## Ca0.5Pb0.5HfO3–Ba0.5Pb0.5SnO3 heterointerface, strained to BaSnO3 (001)
an ML model of a dielectric-dependent hybrid with spin–orbit coupling results
remark: this method failed a lab check
electron barrier from the first layer into the second: -2.5 eV

## rhombohedral La4Ca3O9 (space group R3)
ML-r²SCAN results
mean electron mass: 0.8 m_e

## amorphous Se15Si8Ge77
ML-r²SCAN+D3 results
remark: a learned potential made the glass
formation energy: -0.1 eV/atom

## triclinic Cr2Ti3VP6O24 (space group P1)
ML-r²SCAN+U results
remark: without LO-TO splitting
top optical phonon: 1208 cm-1

## Co2Si on Si(001), with segregated Hf
ML-r²SCAN results
interface energy: 0.3 J/m²

## melt-quenched amorphous Al0.58Ga0.28Li0.14O1.36
ML-r²SCAN with HSE06's shift results
remark: a learned potential made the glass; this method failed a lab check
predicted Tauc gap: 4.5 eV

## InAsP (6.25% P)–InGaSb (12.5% In) heterointerface, strained to InP (001)
ML-HSE06 with spin–orbit coupling results
remark: this method failed a lab check
hole barrier from the first layer into the second: -0.8 eV

## triclinic GaZn3AgS5 (space group P1), gallium on the zinc site
ML-r²SCAN with HSE06 band edges results
remark: further charges may be stable
transition level above valence band (+1/0): 2.8 eV

## Hf11Zn6Co6Ir3Rh2 (space group Fm-3m), neutral Zn vacancy, Zn-rich
ML-r²SCAN results
defect formation energy: 1.8 eV

## cubic Cr4MnSrO8 (space group Fd-3m)
ML-PBEsol+U results
static permittivity: 13

## hexagonal SiB2(0001) surface (space group P6/mmm)
ML-r²SCAN results
work function: 5.1 eV

## Cu2HgSiSe4 (space group Pmn21)
ML-r²SCAN results
mean lattice thermal conductivity with one isotope of each element at 300 K by the Boltzmann equation in r2SCAN: 1.2 W/(m K)

## CaInGa4RuRh2 (space group P-6m2)
ML-r²SCAN results
predicted band gap: 0.0 eV

## a-SrO deposited on single-layer MoSe2
ML-r²SCAN with hybrid band edges results
remark: a learned potential made the glass; this method failed a lab check
electron barrier: 2.4 eV

## alpha-Cr, single molybdenum impurity atom
ML-r²SCAN results
heat of solution from its element: 0.6 eV

## monoclinic HgAu2SiTe3S (space group Cm), at 300 K
ML-r²SCAN+rVV10 results
isotopically pure lattice thermal conductivity: 0.4 W/(m K)

## orthorhombic Zr3HfH8 (space group Pbam)
ML-r²SCAN results
phonon-limited resistivity at 300 K: 28 μΩ cm

## melt-quenched amorphous Ga0.56Al0.28Si0.09Zn0.07O1.51
ML-r²SCAN+rVV10 results
remark: a learned potential made the glass
Young's modulus: 115 GPa

## Nb (space group Im-3m), dilute Rh solute
ML-r²SCAN results
heat of solution from its element: -1.4 eV

## Sc3Mo3B4 (space group Cmm2)
ML-r²SCAN results
plasma frequency: 2.9 eV

## orthorhombic Ga2TiBa2O7 (space group Pnma)
ML-HSE results
predicted band gap: 5.4 eV

## orthorhombic Ag7TaMg7P14O51 (space group Imma), silver vacancy migration, ion charge: 2, path: the easiest
ML-HSE06 on a learned potential's paths results
migration barrier: 1.3 eV

## a-Zr0.47Cu0.32Ni0.21
ML-r²SCAN results
remark: a learned potential made the glass
density: 7.5 g/cm³

## amorphous Ca43Al37Si20 oxide
ML-r²SCAN+rVV10 results
remark: a learned potential made the glass
density: 2.9 g/cm³

## film of crystalline Cu3Ni on a-Al2O3
ML-r²SCAN results
remark: a learned potential made the glass
unrelaxed work of separation: 1.0 J/m²

## tetragonal Al2Pt5Y (space group I4/mmm)
ML-r²SCAN results
remark: without LO-TO splitting
top optical phonon: 341 cm-1

## monoclinic Pd6RuTa2 (space group C2/m)
ML-r²SCAN results
bulk modulus: 221 GPa

## a-Co0.72B0.17Y0.11
ML-r²SCAN results
remark: a learned potential made the glass
density: 7.5 g/cm³

## monoclinic UCsO3F(101) surface (space group P21/m), from the bulk band edges
ML-r²SCAN results
ionization energy: 6.1 eV

## trigonal FeMnLiF6 (space group P321), interstitial lithium (Li_{i}) diffusion, ion charge: 1, path: the easiest
ML-HSE06 on a learned potential's paths results
migration barrier: 0.2 eV

## rhombohedral Ga2SrP2(01-12) surface (space group R-3m)
ML-r²SCAN results
ionization energy: 3.1 eV

## monoclinic TaMg2N3 (space group C2/m), carbon replacing nitrogen, in the growth that favours it most
ML-r²SCAN with HSE06 band edges results
remark: further charges may be stable
formation energy with Fermi level in mid gap: 1.6 eV